Machine-learning estimates for materials that may not exist (not calculations):

amorphous Te39Ge32Sb21Se8 | ML-r2SCAN+rVV10 (remark: a learned potential made the glass) | formation energy relative to the pure elements 0.0 eV per atom
I4/mcm KN3(100) on R-3c GaF3(0001) | ML-r2SCAN+rVV10 with HSE06 band edges | E_v(KN3) - E_v(GaF3) 4.7 eV
Ba2CaSc2Po6 (I4/mmm), neutral Po vacancy, Po-rich | ML-r²SCAN | formation energy E_f 2.7 eV
amorphous As36S24Se23Si17 | ML-r2SCAN+D3 (remark: a learned potential made the glass) | energy of formation (E_form) -0.2 eV per atom
amorphous Te73Bi19Hf8 oxide | ML-r2SCAN+rVV10 (remark: a learned potential made the glass) | E 46 GPa
RbNaEu2Ti3O10 (P-1) | ML-HSE | predicted energy gap 3.1 eV
TcAsO(PO4) (P212121, No. 19) | ML-r2SCAN+U | conduction-band effective mass 9 m₀
Si2Ag4Ga (I4/mmm, No. 139) | ML-r²SCAN | room-temperature resistivity 17 μΩ-cm
junction between Ge0.5Si0.5 and Ge0.84375Si0.15625 grown on In0.325Ga0.675As(110) | ML-HSE06+SOC (remark: this method failed a lab check) | E_v(Si0.5Ge0.5) - E_v(Si0.15625Ge0.84375) -0.2 eV
CrI3 (C2/m) | ML-r2SCAN+U+rVV10 (remark: without LO-TO splitting) | highest-frequency Γ mode without LO–TO splitting 247 1/cm
Li2MgZnN2 (R3m, No. 160), neutral vacant N site (Va_N), nitrogen chemical potential at its upper limit | ML-r²SCAN | formation energy E_f 2.9 eV
V2Mo2O11 (001) surface (C2, No. 5), from the bulk band edges | ML-r²SCAN | VBM depth below vacuum 8.5 eV
Si2Ga (Cmcm) | ML-r2SCAN+rVV10 (remark: without LO-TO splitting) | highest-frequency Γ mode without LO–TO splitting 469 1/cm
cubic Cu(110)/SiO2(001) (P43212) | ML-r2SCAN+rVV10 with HSE06 band edges (remark: this method failed a lab check) | n-type Schottky barrier height 3.6 eV
SnSiSe3 (Cc, No. 9) | ML-HSE06+D3 | predicted energy gap 1.8 eV
junction between Ga0.9375In0.0625As and Ga0.4375Al0.5625As grown on In0.5625Ga0.4375As(110) | ML-HSE06+SOC (remark: this method failed a lab check) | E_v(In0.0625Ga0.9375As) - E_v(Al0.5625Ga0.4375As) 0.3 eV